Estimates for ideal, clean interfaces

CsCl-type YbIn(100)/bcc V(111) stack by ML-r²SCAN+rVV10 → work of interfacial separation 3.37 J/m^2